At the ML-r2SCAN meta-GGA level, CuSbF4 (space group P2_1/c, #14) shows a highest zone-center longitudinal optical phonon frequency of 546 cm-1.
According to ML-r2SCAN meta-GGA, Na6Be8O11 (space group P-1, #2) has a highest zone-center longitudinal optical phonon frequency of 1155 cm-1.
At the ML-r2SCAN meta-GGA level, SmGaOS2 (space group Pca2_1, #29) shows a highest zone-center longitudinal optical phonon frequency of 590 cm-1.
At the ML-r2SCAN meta-GGA level, Ba4Nd3Sb4RhO24 (space group R3m) shows a highest zone-center longitudinal optical phonon frequency of 789 cm-1.